Surrogate-model predictions

Q: What does ML-predicted HSE06 hybrid DFT give for interstitial N next to interstitial Ni in wurtzite AlN (P63mc)?
A: The binding energy (N<sub>i</sub><sup>-1</sup> + Ni<sub>i</sub><sup>0</sup> ⇌ (N<sub>i</sub>–Ni<sub>i</sub>)<sup>-1</sup>, > 0 is attractive) is 1.05 eV.

Q: What does estimated HSE06 hybrid DFT give for a pair made of Al-site Ca and Al-site Zn (CaAl–ZnAl) in alpha-aluminum(III) oxide (#167)?
A: The binding energy (Ca<sub>Al</sub><sup>0</sup> + Zn<sub>Al</sub><sup>0</sup> ⇌ (Ca<sub>Al</sub>–Zn<sub>Al</sub>)<sup>0</sup>, > 0 is attractive) is 0.58 eV.

Q: What does surrogate HSE06 hybrid DFT give for a pair made of S-site N and Mo-site Sn (NS–SnMo) in 2H-moly disulfide (#194)?
A: The binding energy (N<sub>S</sub><sup>-1</sup> + Sn<sub>Mo</sub><sup>-1</sup> ⇌ (N<sub>S</sub>–Sn<sub>Mo</sub>)<sup>-2</sup>, > 0 is attractive) is -0.19 eV.

Task: estimate the ML-estimated HSE06 hybrid DFT result for Sr on W's site next to interstitial F in 2H-WSe2 (P63/mmc).
Answer: binding energy (Sr<sub>W</sub><sup>-2</sup> + F<sub>i</sub><sup>-1</sup> ⇌ (Sr<sub>W</sub>–F<sub>i</sub>)<sup>-3</sup>, > 0 is attractive) -0.14 eV